Estimated by a model fitted to DFT

## monoclinic HfO2, complex of Ta at a site normally held by Hf and the Nb-on-Hf substitution at nearest-neighbour separation
estimated HSE06 results
binding energy (positive if they attract) (Nb_Hf(-1) + Ta_Hf(-1) → Nb_Hf–Ta_Hf(-2)): -0.07 eV

## wurtzite GaN (space group P63mc), nearest-neighbour configuration of O on the N sublattice and the K interstitial
surrogate HSE06 results
binding energy evaluated at mid-gap: -0.48 eV

## cubic Sc2O3 (space group Ia-3), substitutional titanium on the scandium sublattice beside rhenium at a scandium site
surrogate HSE06 results
reaction energy gain for Re_Sc(+1) + Ti_Sc(+1) → Re_Sc–Ti_Sc(+2): -0.09 eV

## wurtzite ZnO, one Cu atom in an interstitial position directly beside Cu on the Zn sublattice
estimated HSE06 results
energy gain upon Cu_Zn(0) + Cu_i(+1) → Cu_Zn–Cu_i(+1): 0.41 eV

## ZrSiO4 (space group I41/amd), 1NN complex of N occupying one O site with substitutional Na on the Si site
surrogate HSE06 results
binding energy (positive if they attract) (N_O(+4) + Na_Si(0) → N_O–Na_Si(+4)): 5.7 eV

## romarchite (SnO), Li_i defect in the first coordination shell of the C-on-O substitution
ML-estimated HSE06 results
binding energy at E_F = mid-gap: 0.28 eV

## wurtzite AlN, interstitial Fe atom and one S atom in place of a host N atom on neighbouring sites
estimated HSE06 results
binding energy (positive if they attract) (S_N(0) + Fe_i(0) → S_N–Fe_i(0)): 0.35 eV

## cubic Y2O3 (space group Ia-3), one Si atom in place of a host Y atom immediately neighbouring W at a site normally held by Y
ML-predicted HSE06 results
neutral complex dissociation energy: 1.35 eV

## hexagonal La2O3 (space group P-3m1), F on O's site next to Ti on La's site
surrogate HSE06 results
charge-conserving binding energy for F_O(+1) + Ti_La(+1) → F_O–Ti_La(+2): 0.2 eV

## rhombohedral LaAlO3 (space group R-3c), Zn substituting for Al and the Si-on-Al substitution on neighbouring sites
ML-estimated HSE06 results
association energy for Si_Al(+1) + Zn_Al(0) → Si_Al–Zn_Al(+1): 0.2 eV

## 4H-SiC (space group P63mc), 1NN complex of interstitial C with an interstitial Na atom
ML-estimated HSE06 results
neutral complex dissociation energy: 1.99 eV

## rutile GeO2, Cd_Ge-Y_Ge complex
ML-estimated HSE06 results
binding energy of the neutral pair: 0.85 eV